Learned estimates of DFT results for materials that may not exist (not calculations):

We ran ML-DFT (r2SCAN) on Zn3RhTi2 (Fmmm, No. 69) and found that its plasma energy is 3.2 eV.

We ran ML-r2SCAN+rVV10, from the Fermi surface on Ba8CuH8Au3 (I4/mmm, No. 139) and found that its ⟨ωp⟩ is 2.2 eV.

We ran ML-r2SCAN, from the Fermi surface on Au5Ga2Al4O12 (P2/m, No. 10) and found that its ⟨ωp⟩ is 2.5 eV.

When AlZr2Ge (Amm2, No. 38) is calculated with ML-DFT (r2SCAN), the plasma energy is 3.8 eV.

We ran ML-r2SCAN+rVV10 on NiCaB (P4/nmm, No. 129) and found that its plasma energy is 4.2 eV.

We ran ML-DFT (r2SCAN) on AgPdMg4 (P4/mmm, No. 123) and found that its plasma energy is 6.9 eV.

When PrNaAs2 (P4/nmm) is calculated with ML-r2SCAN+rVV10, the plasma energy is 4.3 eV.

When Ir2MoV2Nb5 (Pmc2_1, No. 26) is calculated with ML-DFT (r2SCAN), the plasma energy is 3.6 eV.

When AuIr5Ti6 (Cmmm, No. 65) is calculated with ML-DFT (r2SCAN), the plasma energy is 4.4 eV.

We ran ML-DFT (r2SCAN) on HgCs2 (R-3m, No. 166) and found that its plasma energy is 2.1 eV.

We ran ML-DFT (r2SCAN) on MnZrLuB6 (Pbam, No. 55) and found that its plasma energy is 2.3 eV.

We ran ML-DFT (r2SCAN) on Ba2Mg5Zn10InAg2Sn3 (P-4m2) and found that its plasma energy is 4.2 eV.

When Na4O (C2/c, No. 15) is calculated with ML-r2SCAN+rVV10, the plasma energy is 3.7 eV.

When SnInCs2F6 (Fm-3m, No. 225) is calculated with ML-DFT (r2SCAN), the plasma energy is 2.4 eV.

We ran ML-r2SCAN+U on Ir3BiCo3FeO13 (P-42m, No. 111) and found that its plasma energy is 1.2 eV.

When Sr2Ni9Sb (Cmmm) is calculated with ML-DFT (r2SCAN), the plasma energy is 2.8 eV.